Machine-learning estimates, not calculations

Crystal  Theory  Remark  W_sep [J m-2]
cubic AlAs(110) on tetragonal BaTiO3(100)  ML-r2SCAN+rVV10  -  1.04
trigonal IrGe4(0001) on cubic TbTe(100)  ML-r2SCAN+rVV10  -  1.43
In(101) on NiSi2(111) (fluorite structure)  ML-r2SCAN+rVV10  this method has passed no lab check, and failed one on pairs that react  1.39
cubic CoSi(111) on hexagonal ZnO(10-10)  ML-r2SCAN+rVV10  this method failed a lab check: work of separation  2.14
tetragonal Pa(110) on cubic MgCu2(110)  ML-r2SCAN+rVV10  -  3.32
Im-3m W(110) on P63/mmc Mo2GaC(10-10)  ML-r2SCAN+rVV10  -  3.22
monoclinic Al2Ge2O7(11-1) on rhombohedral InBO3(10-14)  ML-r2SCAN+rVV10  -  0.73
cubic ScNi2(100) on trigonal GaAsO4(01-12)  ML-r2SCAN+rVV10  this method failed a lab check: work of separation  2.82
rhombohedral Ge4As2Te7(0001) on tetragonal BaMoO4(112)  ML-r2SCAN+rVV10  -  0.37
orthorhombic IrGe(011) on orthorhombic Zn2PN3(100)  ML-r2SCAN+rVV10  this method failed a lab check: work of separation  1.64
Pmn21 Cu2HgSiS4(110) on Pna21 ZnSiN2(100)  ML-r2SCAN+rVV10  -  0.98
Fm-3m La(100) on I4/mcm Hf2Ge(101)  ML-r2SCAN+rVV10  -  2.34
hexagonal LaCu2(0001) on orthorhombic TaIrTe4(001)  ML-r2SCAN+rVV10  -  1.34
orthorhombic Ta5B6(010) on orthorhombic Pt2Ge3(100)  ML-r2SCAN+rVV10  -  4.04
hexagonal Ti(10-10) on cubic Al(111)  ML-r2SCAN+rVV10  -  3.58
I4/mcm CuAl2(110) on Pm-3m PrHg(111)  ML-r2SCAN+rVV10  -  2.25
Ta(110) on AlPO4(10−12) (berlinite structure)  ML-r2SCAN+rVV10  this method failed a lab check: a work of adhesion's change between two substrates  1.76
R-3m Ba2PCl(0001) on P-3m1 La2O3(0001)  ML-r2SCAN+rVV10  -  0.39
tetragonal W2B(101) on hexagonal MoN(10-11)  ML-r2SCAN+rVV10  -  5.25
hexagonal Co(10-10) on cubic SrPd2(100)  ML-r2SCAN+rVV10  -  2.55
Pnma NiSi(011) on I-42d ZnCN2(110)  ML-r2SCAN+rVV10  this method failed a lab check: work of separation  1.1
orthorhombic LaGaO3(100) on cubic SiGe(110)  ML-r2SCAN+rVV10  -  2.02
P63/mmc NiSb(10-11) on P4/nmm ZrSiS(001)  ML-r2SCAN+rVV10  -  1.21
tetragonal Zr2Ni(110) on hexagonal Ti(0001)  ML-r2SCAN+rVV10  -  3.97
tetragonal CoPt(100) on orthorhombic BaAg2(121)  ML-r2SCAN+rVV10  -  2.42
P63/mcm Nb5N6(0001) on P63/mmc Nb4AlC3(0001)  ML-r2SCAN+rVV10  -  2.25
corundum-type Al2O3(11−20)/Ga(010) interface  ML-r2SCAN+rVV10  this method failed a lab check: a work of adhesion's change between two substrates  0.95
I4/mmm Gd2BiO2(101) on Pm-3m TbMg(110)  ML-r2SCAN+rVV10  -  1.34
SnO2(101)/Cr(110) interface  ML-r2SCAN+rVV10  this method failed a lab check: a work of adhesion's change between two substrates  3.74
orthorhombic V3B4(001) on hexagonal Li3P(0001)  ML-r2SCAN+rVV10  this method failed a lab check: work of separation  1.64
tetragonal MgGeP2(110) on monoclinic Cu2GeSe3(010)  ML-r2SCAN+rVV10  -  1.56
P63/mmc NbSe2(0001) on P63/mmc Ti(10-10)  ML-r2SCAN+rVV10  -  2.93